Estimated by a model fitted to DFT

Compound & Space group & System & Theory & Remark & Result \\
\hline
Ga2O3 & C2/m & B migration by the interstitial mechanism, β-phase, charge +1 & ML-estimated r2SCAN & - & migration barrier 1.27 eV \\
diamond cubic Si & Fd-3m & interstitial Cl next to interstitial Mn & surrogate HSE06 & - & E$_{b}$ (energy released on pairing) for ($\mathrm{Cl_{i}}$-$\mathrm{Mn_{i}}$)$^{0}$ formed from $\mathrm{Cl_{i}}^{0}$ + $\mathrm{Mn_{i}}^{0}$ 1.31 eV \\
4H-silicon carbide & - & diffusion of interstitial Cu, neutral charge state & ML-predicted HSE06 & - & migration barrier 1.24 eV \\
alpha-quartz SiO2 & P3221 & interstitial Na next to interstitial O & surrogate HSE06 & - & E$_{b}$ (energy released on pairing) for ($\mathrm{Na_{i}}$-$\mathrm{O_{i}}$)$^{0}$ formed from $\mathrm{Na_{i}}^{1+}$ + $\mathrm{O_{i}}^{1-}$ 1.59 eV \\
polar orthorhombic hafnium oxide & Pca2$_{1}$ & Mn–Lu defect pair ($\mathrm{Mn_{i}}$–$\mathrm{Lu_{Hf}}$) & surrogate HSE06 & shallow levels aren't counted & (2+/1+) level relative to the valence band maximum 2.33 eV \\
wurtzite gallium nitride & - & Cu–C defect pair ($\mathrm{Cu_{i}}$–$\mathrm{C_{N}}$) & ML-estimated HSE06 & shallow levels aren't counted & (1+/0) level's depth below the conduction band minimum 2.16 eV \\
wurtzite BeO & P63mc & In on Be's site next to interstitial Li & ML-estimated HSE06 & shallow levels aren't counted & (2+/0) level relative to the valence band maximum 6.14 eV \\
HZO (HfZrO$_{4}$) & Pc & Na–F defect pair ($\mathrm{Na_{i}}$–$\mathrm{F_{O}}$), ordered alloy phase & ML-predicted HSE06 & - & E$_{b}$ (energy released on pairing) for ($\mathrm{F_{O}}$-$\mathrm{Na_{i}}$)$^{2+}$ formed from $\mathrm{F_{O}}^{1+}$ + $\mathrm{Na_{i}}^{1+}$ -0.12 eV \\
diamond-cubic germanium & Fd$\bar{3}$m & C–Cu defect pair ($\mathrm{C_{i}}$–$\mathrm{Cu_{Ge}}$) & ML-predicted HSE06 & - & E$_{b}$ (energy released on pairing) for neutral pair from neutral constituents 1.59 eV \\
wurtzite aluminum nitride & - & Si–Mo defect pair ($\mathrm{Si_{Al}}$–$\mathrm{Mo_{Al}}$) & ML-predicted HSE06 & shallow levels aren't counted & (1+/0) level relative to the valence band maximum 4.09 eV \\
monoclinic zirconia & - & diffusion of interstitial Ta, 4+ charge state & estimated r2SCAN & - & migration barrier 2.36 eV \\
bixbyite In2O3 & Ia-3 & B on In's site next to F on O's site & surrogate HSE06 & - & E$_{b}$ (energy released on pairing) for E$_{F}$ = E$_{v}$ + E$_{g}$/2 0.62 eV \\
BN & F-43m & As on B's site next to interstitial N & ML-estimated HSE06 & - & E$_{b}$ (energy released on pairing) for ($\mathrm{As_{B}}$-$\mathrm{N_{i}}$)$^{1-}$ formed from $\mathrm{As_{B}}^{0}$ + $\mathrm{N_{i}}^{1-}$ 1.56 eV \\
B4 zinc oxide & - & C–As defect pair ($\mathrm{C_{Zn}}$–$\mathrm{As_{O}}$) & estimated HSE06 & shallow levels aren't counted & (4+/3+) level relative to the valence band maximum 0.13 eV \\
LaAlO3 & R-3c & Mo migration by the interstitial mechanism, rhombohedral, charge +6 & ML-HSE06 & - & migration barrier 3.21 eV \\
tetragonal strontium titanate & - & Fe–As defect pair ($\mathrm{Fe_{i}}$–$\mathrm{As_{Sr}}$) & ML-estimated HSE06 & - & E$_{b}$ (energy released on pairing) for ($\mathrm{As_{Sr}}$-$\mathrm{Fe_{i}}$)$^{3+}$ formed from $\mathrm{As_{Sr}}^{1+}$ + $\mathrm{Fe_{i}}^{2+}$ 0.66 eV \\
A-type lanthanum oxide & - & vacancy–As defect pair ($\mathrm{V_{O}}$–$\mathrm{As_{La}}$) & estimated HSE06 & - & E$_{b}$ (energy released on pairing) for E$_{F}$ = E$_{v}$ + E$_{g}$/2 0.69 eV \\
α-alumina & R$\bar{3}$c & Li–F defect pair ($\mathrm{Li_{Al}}$–$\mathrm{F_{O}}$) & ML-HSE06 & - & E$_{b}$ (energy released on pairing) for ($\mathrm{F_{O}}$-$\mathrm{Li_{Al}}$)$^{1+}$ formed from $\mathrm{F_{O}}^{1+}$ + $\mathrm{Li_{Al}}^{0}$ 0.86 eV \\
cubic boron monoarsenide & F$\bar{4}$3m & boron-site zinc paired with the nitrogen interstitial & surrogate HSE06 & - & E$_{b}$ (energy released on pairing) for E$_{F}$ = E$_{v}$ + E$_{g}$/2 0.01 eV \\
cubic indium phosphide & F$\bar{4}$3m & Ga–Ag defect pair ($\mathrm{Ga_{P}}$–$\mathrm{Ag_{In}}$) & ML-estimated HSE06 & shallow levels aren't counted & (0/1-) level relative to the valence band maximum 0.87 eV \\
AlAs & F-43m & B migration by the interstitial mechanism, zinc-blende, charge 0 & ML-predicted r2SCAN & - & migration barrier 0.78 eV \\
β-silicon nitride & P6$_{3}$/m & Zr–Hf defect pair ($\mathrm{Zr_{Si}}$–$\mathrm{Hf_{Si}}$) & ML-HSE06 & - & E$_{b}$ (energy released on pairing) for ($\mathrm{Hf_{Si}}$-$\mathrm{Zr_{Si}}$)$^{2-}$ formed from $\mathrm{Hf_{Si}}^{1-}$ + $\mathrm{Zr_{Si}}^{1-}$ 0.43 eV \\
cubic Y2O3 & Ia-3 & W on Y's site next to interstitial K & surrogate HSE06 & shallow levels aren't counted & (2+/1+) level relative to the valence band maximum 4.14 eV \\
rock-salt tantalum carbide & - & C-vacancy-assisted migration of C-site Pt & ML-estimated r2SCAN & - & migration barrier 3.92 eV \\
C & Fd-3m & B on C's site next to interstitial N & ML-HSE06 & shallow levels aren't counted & (0/1-) level relative to the valence band maximum 3.06 eV \\
α-tin monoxide & P4/nmm & Ti–F defect pair ($\mathrm{Ti_{Sn}}$–$\mathrm{F_{O}}$) & estimated HSE06 & - & E$_{b}$ (energy released on pairing) for ($\mathrm{F_{O}}$-$\mathrm{Ti_{Sn}}$)$^{1+}$ formed from $\mathrm{F_{O}}^{1+}$ + $\mathrm{Ti_{Sn}}^{0}$ 0.01 eV \\
Sc2O3 & Ia-3 & I migration by the vacancy mechanism, bixbyite, on O's site, paired with a vacancy of O, charge +1 & ML-r2SCAN & - & migration barrier 3.24 eV \\
rutile GeO2 & P42/mnm & I on O's site next to a vacancy of Ge & ML-estimated HSE06 & - & E$_{b}$ (energy released on pairing) for neutral pair from neutral constituents 6.72 eV \\
rutile SnO2 & P42/mnm & Si on O's site next to interstitial N & ML-estimated HSE06 & - & E$_{b}$ (energy released on pairing) for neutral pair from neutral constituents 2.05 eV \\
InGaZnO4 & P2/m & K on Zn's site next to Si on O's site, an ordered alloy & ML-predicted HSE06 & - & E$_{b}$ (energy released on pairing) for neutral pair from neutral constituents 2.37 eV \\
2H-molybdenum disulfide & - & H–Ba defect pair ($\mathrm{H_{i}}$–$\mathrm{Ba_{Mo}}$) & ML-predicted HSE06 & shallow levels aren't counted & (1+/0) level relative to the valence band maximum 0.13 eV \\
ZB gallium arsenide & - & Cl–As defect pair ($\mathrm{Cl_{i}}$–$\mathrm{As_{Ga}}$) & ML-predicted HSE06 & shallow levels aren't counted & (1+/0) level relative to the valence band maximum 0.9 eV \\